Rough figures, taken from calculations and perturbed at random

crystal	system	functional	binding energy (positive if they attract) (C_O(-2) + F_O(+1) → C_O–F_O(-1)) [eV]
m-HfO2	F_O-C_O associate	approximate HSE06	1